Machine-learning estimates, not calculations

TiTc(110) covered by Ti5Si3(10-11)
functional: estimated r2SCAN+rVV10
work of separation: 4.1 J m⁻²

Pnma Pt2Ge3(201) on P63/mmc Ho(10-10)
functional: estimated r2SCAN+rVV10
work of separation: 3.4 J m⁻²

Cmcm ZrSi2(010) on P6422 TaSi2(10-10)
functional: estimated r2SCAN+rVV10
work of separation: 3.4 J m⁻²

NaHoS2(0001) covered by YSF(0001)
functional: estimated r2SCAN+rVV10
work of separation: 1.1 J m⁻²

Pm-3m ScPt3(111) on P63/mmc Os(0001)
functional: estimated r2SCAN+rVV10
work of separation: 5.1 J m⁻²

6H SiC(10-10) covered by Mg(10-10)
functional: estimated r2SCAN+rVV10
remark: this method failed a lab check: work of separation
work of separation: 2.9 J m⁻²

Zr3Te(100) covered by Ir(111)
functional: estimated r2SCAN+rVV10
work of separation: 4.1 J m⁻²

Ni3Se2(10-11) covered by TaB(111)
functional: estimated r2SCAN+rVV10
work of separation: 2.6 J m⁻²

Ta(110) covered by NbSi2(0001)
functional: estimated r2SCAN+rVV10
work of separation: 5 J m⁻²

LaSn3(110) covered by AuZn(110)
functional: estimated r2SCAN+rVV10
work of separation: 1.7 J m⁻²

V2O5(001) covered by TaC(100)
functional: estimated r2SCAN+rVV10
remark: this method failed a lab check: work of separation
work of separation: 1.4 J m⁻²

Ac(100) covered by BiTi8O7(010)
functional: estimated r2SCAN+rVV10
work of separation: 1.9 J m⁻²

Fe3Al2Si3(001) covered by Nd(0001)
functional: estimated r2SCAN+rVV10
remark: this method failed a lab check: work of separation
work of separation: 3 J m⁻²

Ni2Ge(100) covered by Rh(111)
functional: estimated r2SCAN+rVV10
work of separation: 3.6 J m⁻²

Pm-3m ThTe(110) on Pnnm Ti2Se(110)
functional: estimated r2SCAN+rVV10
work of separation: 2.1 J m⁻²

CsHgF3(100) covered by MnGa(001)
functional: estimated r2SCAN+rVV10
remark: this method failed a lab check: work of separation
work of separation: 3.3 J m⁻²